Calculated results with some random noise added

β-Ga2O3 (C2/m), Sn at a Ga site paired with an O interstitial
functional: approximate HSE06
fixed-charge binding energy (q = -1): 1.17 eV

sapphire (Al2O3), complex of a Ge atom occupying an Al site and Zr at an Al site
functional: approximate HSE06
binding energy for Ge_Al(-1) + Zr_Al(-1) → Ge_Al–Zr_Al(-2): 1.36 eV